At the ML-r²SCAN+rVV10 on a learned potential's paths level, I vacancy diffusion in K<sub>3</sub>Na<sub>2</sub>In<sub>4</sub>I<sub>9</sub> [#71] (ion charge: -1, path: the easiest) shows a migration energy ΔE<sub>m</sub> of 0.6 eV.
According to ML-HSE06 on a learned potential's paths, Ni migration by the vacancy mechanism in Ni2V2O7 [C2/m] (charge: 2, path: the easiest) has a migration energy ΔE<sub>m</sub> of 1.1 eV.
At the ML-r²SCAN on a learned potential's paths level, O vacancy diffusion in Tl<sub>3</sub>GaO<sub>6</sub> [#206] (ion charge: -2, path: the easiest) shows a migration energy ΔE<sub>m</sub> of 0.6 eV.
At the ML-r²SCAN on a learned potential's paths level, Lu vacancy diffusion in LuTaO<sub>4</sub> [#15] (ion charge: 3, path: the easiest) shows a migration energy ΔE<sub>m</sub> of 3.2 eV.
At the ML-r²SCAN on a learned potential's paths level, O vacancy diffusion in K<sub>4</sub>I<sub>2</sub>O<sub>9</sub> [#194] (ion charge: -2, path: the easiest) shows a migration energy ΔE<sub>m</sub> of 0.8 eV.
According to ML-r²SCAN+rVV10 on a learned potential's paths, migration of the Li interstitial in Li<sub>2</sub>SnTe<sub>3</sub> [#9] (ion charge: 1, path: the easiest) has a migration energy ΔE<sub>m</sub> of 0.3 eV.
According to ML-HSE06 on a learned potential's paths, migration of the Al interstitial in ordered AlSb<sub>0.25</sub>P<sub>0.75</sub> [#1] (ion charge: 3, path: the easiest) has a migration energy ΔE<sub>m</sub> of 0.9 eV.
At the ML-r²SCAN on a learned potential's paths level, B vacancy diffusion in Mg<sub>2</sub>Rh<sub>5</sub>GeB<sub>2</sub> [#127] (path: the easiest) shows a migration energy ΔE<sub>m</sub> of 2.4 eV.
According to ML-r²SCAN on a learned potential's paths, Nb vacancy diffusion in Mg<sub>2</sub>Nb<sub>4</sub>In<sub>3</sub>C<sub>3</sub> [#15] (path: the easiest) has a migration energy ΔE<sub>m</sub> of 3.9 eV.
At the ML-HSE06 on a learned potential's paths level, Hg vacancy diffusion in HgS [#216] (ion charge: 2, path: the easiest) shows a migration energy ΔE<sub>m</sub> of 0.7 eV.
According to ML-r²SCAN on a learned potential's paths, migration of the Al interstitial in Ca<sub>3</sub>Al<sub>7</sub>Si<sub>5</sub> [#157] (path: the easiest) has a migration energy ΔE<sub>m</sub> of 0.5 eV.
According to ML-r²SCAN on a learned potential's paths, O vacancy diffusion in CaLa<sub>2</sub>UTeO<sub>10</sub> [#1] (ion charge: -2, path: the easiest) has a migration energy ΔE<sub>m</sub> of 0.8 eV.